Estimates, from a fitted model

Columns: ML-estimated band gap [eV]; ML-estimated thermal conductivity [W/(m K)]; ML-estimated enthalpy of formation [eV per atom]; ML-estimated highest phonon frequency [cm^-1]; ML-estimated linear thermal expansion coefficient [10⁻⁶/K]
Cd0.85Hg0.15S: 1.93 2.64 -0.69 310 3.2
Rb₆Eu₂Zr₃Cl₂₂: 2.67 0.68 -2.34 310 26.7
Ca₁.₇₇Sr₀.₂₃TiO₄: 3.88 2.22 -3.42 760 12.4
GaAs₀.₅₄Sb₀.₄₆: 0.79 12.7 -0.31 260 6.5
Na₂.₂₅K₀.₇₅VTe₄ (space group P4̄2₁c): 1.03 0.61 -0.73 300 32.5
Al2Hg3Br9: 3.31 0.465 -1.01 430 35.8
K2Hg3Se4 (space group C2/c): 1.89 0.446 -0.67 220 23.6
In₂P₄Cu₃S₁₆: 2.15 1.38 -0.41 590 12.6